Surrogate-model predictions

## 4H-SiC, S hopping between interstitial positions, q = +1
ML-predicted r2SCAN meta-GGA results
migration barrier: 1.95 eV